Estimated by a model fitted to DFT

1. I41md NbAs(001) on Pnnm CuSe2(101): ML-r2SCAN+rVV10 interfacial work of separation 3.7 J/m²
2. Pm-3m ErMg(110) on Fm-3m NbN(100): ML-r2SCAN+rVV10 interfacial work of separation 2.7 J/m²
3. Ni(001) on Sn-ended Ti2SnC(0001) (211 MAX structure): ML-r2SCAN+rVV10 (remark: this method has passed no lab check, and failed one on pairs that react) interfacial work of separation 3.6 J/m²
4. fcc Pt(111) on top of L12 VIr3(100): ML-r2SCAN+rVV10 interfacial work of separation 5.7 J/m²
5. MoSi2-type TaNi2(001) on top of hexagonal YCu5(10-10): ML-r2SCAN+rVV10 interfacial work of separation 3.8 J/m²
6. C40 NbGe2(0001) on top of bcc K(111): ML-r2SCAN+rVV10 interfacial work of separation 0.9 J/m²
7. Ce(001) in contact with LaPO4(010): ML-r2SCAN+rVV10 (remark: this method failed a lab check: a work of adhesion's change between two substrates) interfacial work of separation 0.9 J/m²
8. cubic Mo3Si(110) on top of cubic HfO2(110): ML-r2SCAN+rVV10 (remark: this method failed a lab check: work of separation) interfacial work of separation 2.2 J/m²
9. trigonal HfS2(0001) on top of orthorhombic Ba2ZnAs2(110): ML-r2SCAN+rVV10 interfacial work of separation 0.6 J/m²
10. cubic LaCd(110) on top of orthorhombic Ir2Si(001): ML-r2SCAN+rVV10 interfacial work of separation 3.6 J/m²
11. rhombohedral Sb(0001) on top of cubic TiRu(100): ML-r2SCAN+rVV10 interfacial work of separation 2.6 J/m²
12. P42/mnm MoO2(100) on P-421c Pd4S(110): ML-r2SCAN+rVV10 interfacial work of separation 1.4 J/m²
13. cubic LaPt2(100) on top of hexagonal Ru(10-10): ML-r2SCAN+rVV10 interfacial work of separation 3.7 J/m²
14. hexagonal Hf(0001) on top of B2 TbMg(110): ML-r2SCAN+rVV10 interfacial work of separation 2.5 J/m²